α-tantalum, isolated S solute atom; ML-DFT (r2SCAN); solution energy E<sub>sol</sub> (elemental solute reference) -0.08 eV